Estimates, from a fitted model

# ML-estimated compression modulus [GPa]; ML-estimated melting point [K]
AlBe2Ga4H19 is 11.6 344
PrRu4Si12 is 170 1788
SrCl0.08Br0.92F is 51 1216
Os2Pb2Se7 is 46.7 1126
I2O7 is 28.2 465
InAsSe4 is 21.1 811
Sn3P4 is 47.1 885
CoPSm is 120 1850
AuBa2Ge3 is 53 1348
ZnTiF6 (zinc hexafluorotitanate) is 22.0 914
CuSe3Sr2 is 48.3 1435
Li4Ge24 is 63 721
Ba1.95Eu0.05Si is 24.3 1205
P12Ru4Yb is 173 1678
Rb10Cu4O9 is 34.0 991
Ir2O7PrSc is 191 1814
Ga6O is 64 632
I3O is 10.9 387
Cs3Ta2Ho2S13 is 24.4 1279
Br7Cs3Ge2 is 11.9 693
CeNiNb is 92 1205
Tl2Pb3Se9 is 31.5 817
Au3LiO6Rh2 is 149 1364
B2BaMnS5 is 35.6 1204